Compound	Functional	Result
F-43m ZnS(111)A on R-3m Al4C3(0001), fit 2	ML-r2SCAN+rVV10 with HSE06 band edges	VBO (ZnS relative to Al4C3) -0.72 eV
rhombohedral NaYS2(10-14)/orthorhombic Ag2SeO4(011)	ML-r2SCAN+rVV10 with HSE06 band edges	VBO (NaYS2 relative to Ag2SeO4) 0.83 eV
monoclinic In2Ge2O7(010)/cubic SrO(100), lattice match 2	ML-r2SCAN+rVV10 with HSE06 band edges	VBO (In2Ge2O7 relative to SrO) -1.46 eV
tetragonal InGaP2(001) [zincblende (100)]/hexagonal CaTa4O11(11-20)	ML-r2SCAN+rVV10 with HSE06 band edges	VBO (InGaP2 relative to CaTa4O11) 3.15 eV
α-CaF2(111)/rhombohedral Al2O3(0001), lattice match 2	ML-r2SCAN+rVV10 with HSE06 band edges	VBO (CaF2 relative to Al2O3) -2.34 eV
rhombohedral Sr2NI(0001)/orthorhombic Cu3AsS4(110)	ML-r2SCAN+rVV10 with HSE06 band edges	VBO (Sr2NI relative to Cu3AsS4) -0.80 eV
F-43m CdSe(110) on Pmc21 AlInN2(100) [wurtzite (11-20)]	ML-r2SCAN+rVV10 with HSE06 band edges	VBO (CdSe relative to AlInN2) 0.45 eV
R-3 ZnTiO3(0001) on P-3m1 MgAl2C2(0001)	ML-r2SCAN+rVV10 with HSE06 band edges	VBO (ZnTiO3 relative to MgAl2C2) -3.54 eV
cubic SrO(100)/trigonal Ge2Sb2Te5(0001)	ML-r2SCAN+rVV10 with HSE06 band edges	VBO (SrO relative to Ge2Sb2Te5) -0.76 eV
cubic Sc2O3(110)/rhombohedral Al2O3(01-12)	ML-r2SCAN+rVV10 with HSE06 band edges	VBO (Sc2O3 relative to Al2O3) 0.30 eV
rhombohedral Sb2Te2Se(0001)/hexagonal SrAgP(10-12)	ML-r2SCAN+rVV10 with HSE06 band edges	VBO (Sb2Te2Se relative to SrAgP) -0.63 eV
Fm-3m NaCl(110) on R3m BaTiO3(11-20)	ML-r2SCAN+rVV10 with HSE06 band edges	VBO (NaCl relative to BaTiO3) -1.01 eV